# Approximate values from a learned model for possibly hypothetical materials (not calculations)

When copper containing dissolved barium at 700 kelvin is calculated with ML-r²SCAN, the free energy of segregation to grain boundaries is -2.3 eV.
When nickel containing dissolved lanthanum at 700 kelvin is calculated with ML-r²SCAN, the free energy of segregation to grain boundaries is -2.2 eV.
We ran ML-r²SCAN on Sr in Ti at 500 K and found that its free energy of segregation to grain boundaries is -0.5 eV.
When gold containing dissolved barium at 600 kelvin is calculated with ML-r²SCAN, the free energy of segregation to grain boundaries is -1.6 eV.